ML estimates for materials that may not exist (not simulated directly)

crystal  symmetry  method  ρ × λ (best axis) [×10⁻¹⁶ Ω m²]
orthorhombic MgTi5Pd6  Immm  ML-r²SCAN  13.6
La6PtMg5  Cmmm  ML-r²SCAN  21.2
Y5SnS4  I4/m  ML-r²SCAN  15.7
orthorhombic Sc3Ni  Pmmn  ML-r²SCAN  15.3